Estimates from a network trained on simulations for possibly hypothetical materials

Q: What does ML-r2SCAN shifted to the HSE06 gap give for triclinic Li₄V₂O₇ [P1̄]?
A: The Δn(589 nm) is 0.116.